| crystal | symmetry | system | method | result |
|---|---|---|---|---|
| S3Sc2Y | P-3m1, No. 164 | - | ML-r²SCAN | bulk modulus 105 GPa |
| GaPdSr4 | P-1, No. 2 | - | ML-r²SCAN | plasma frequency 1.9 eV |
| Fe3O7Ta | C2/m, No. 12 | oxygen interstitial migration, path: the easiest | ML-r²SCAN+U on a learned potential's paths | migration barrier 1.2 eV |
| monolayer SnSe2 on Co(0001) | - | - | ML-r²SCAN+rVV10 | unrelaxed work of separation 3.3 J/m² |